A fitted model's guesses for known or invented materials (not first-principles results):

* Cs₂GeSe₃ (C2/m): ML-r²SCAN+rVV10 mean lattice thermal conductivity with one isotope of each element at 300 K by the Boltzmann equation in r2SCAN 0.4 W/(m K)